Surrogate-model predictions for known or invented materials (not first-principles results)

* Na5Au3Hf4O12 (C2/m): ML-HSE06 predicted band gap 3.47 eV
* AgH10Pd4Au (P-4m2): ML-r2SCAN E_form 0.03 eV atom⁻¹
* SmTa4Cd2Re (P4/nmm): ML-r2SCAN modulus of rigidity 47.5 GPa
* AgBiSCl2 (Cmcm), As atom occupying a S lattice site (As_{S}): ML-r2SCAN with HSE06 band edges (remark: further charges may be stable) (−1/0) defect level above the top of the valence band 0.55 eV
* SrAgAs (Pmmn): ML-r2SCAN (remark: without LO-TO splitting) ω_max(Γ) 171 cm-1
* Ti3Pd5 (P4/mmm): ML-r2SCAN plasma frequency ωp 3.48 eV
* MoO3 (100) [Pnma]/CsPbCl3 (100) [Pm-3m] junction: ML-r2SCAN+rVV10 (remark: this method failed a lab check) W_sep 0.26 J m-2
* Zr-terminated orthorhombic perovskite-type SrZrO3 (010)–V (110) interface: ML-r2SCAN+rVV10 with HSE06 band edges barrier height ΦBn 1.21 eV
* β-Ga2O3/β-Al1.5Ga0.5O3 heterojunction, coherently strained to (001)-oriented β-AlGaO3: an ML model of a dielectric-dependent hybrid+SOC (remark: this method failed a lab check) hole barrier from β-Ga2O3 into β-Al1.5Ga0.5O3 0.29 eV
* AuInS2 (P63/mmc): ML-r2SCAN+rVV10 E_form -0.49 eV atom⁻¹
* Sr2LaSbO6 (Imm2): ML-HSE06 predicted band gap 5.08 eV
* CaP3 (C2/m), vacancy on the Ca sublattice (V_{Ca}): ML-r2SCAN+rVV10 with HSE06 band edges (remark: further charges may be stable) (−1/0) defect level above the top of the valence band 0.02 eV
* (01-18)-oriented ZrTiRu4Ge2 surface (R-3m): ML-r2SCAN surface energy 2.23 J m-2
* FeV15Si8O56 (R3): ML-r2SCAN electron band mass 16.8 m_0
* ZnNi(CN)4 (P42/mcm), N on C's site: ML-r2SCAN with HSE06 band edges (remark: further charges may be stable) (−1/0) defect level above the top of the valence band 2.73 eV
* non-crystalline germanium-antimony-tellurium-sulfur (36 at.% Ge, 16 at.% Sb, 13 at.% Te and 35 at.% S): ML-r2SCAN (remark: a learned potential made the glass) ε(0) 22.9
* Sn3O2Se (P-3m1): ML-r2SCAN bulk modulus B 34.1 GPa
* F-43m ZnS(110) on P-43m Cu3TaSe4(110): ML-r2SCAN+rVV10 with HSE06 band edges hole barrier from ZnS into Cu3TaSe4 -1.16 eV
* Sc2V4In3N3 (C2/c): ML-r2SCAN predicted band gap 0.00 eV
* Pt (110) contact to ML InSe: ML-r2SCAN+rVV10 work of separation without relaxation 1.31 J m-2
* non-crystalline germanium-tellurium-selenium (27 at.% Ge, 31 at.% Te and 42 at.% Se): ML-r2SCAN with HSE06's shift (remark: a learned potential made the glass; this method failed a lab check) predicted optical band gap Eg from the Tauc plot 1.01 eV
* Au6In2Cu (C2/m): ML-HSE06 predicted band gap 0.00 eV
* SrHf0.75Ge0.25O3/LaAl0.75Y0.25O3 heterojunction, coherently strained to (001)-oriented AgTaO3: an ML model of a dielectric-dependent hybrid+SOC (remark: this method failed a lab check) electron barrier from SrHf0.75Ge0.25O3 into LaAl0.75Y0.25O3 0.07 eV
* Co4Be3Al (Im-3m): ML-r2SCAN modulus of rigidity 137 GPa